Neural-network predictions for real and hypothetical materials.

* BaCu₂O₂ (001)/RuAl₂ (001) interface: ML-r2SCAN+rVV10 (remark: this method failed a lab check) work of separation 1.94 J/m²
* Zr₂InN (0001)/MgO (100) interface: ML-r2SCAN+rVV10 (remark: this method failed a lab check) work of separation 0.87 J/m²
* Cmcm ScSi(001) on R-3m TlErS2(0001): ML-r2SCAN+rVV10 (remark: this method failed a lab check) work of separation 0.48 J/m²
* TiW (110) [bcc (110)]/SrPd₂ (111) interface: ML-r2SCAN+rVV10 (remark: this method failed a lab check) work of separation 2.64 J/m²
* YScO₃ (001)/Gd₂O₃ (110) interface: ML-r2SCAN+rVV10 (remark: this method failed a lab check) work of separation 1.82 J/m²
* K₂Pt (111)/Ta₂C (011̄1) interface, fit 2: ML-r2SCAN+rVV10 (remark: this method failed a lab check) work of separation 1.31 J/m²
* MnSb (101̄1)/Li₃As (101̄0) interface: ML-r2SCAN+rVV10 (remark: this method failed a lab check) work of separation 1.02 J/m²
* TiSi₂ (010) (Cmcm)/NaI (110) interface, fit 3: ML-r2SCAN+rVV10 (remark: this method failed a lab check) work of separation 0.59 J/m²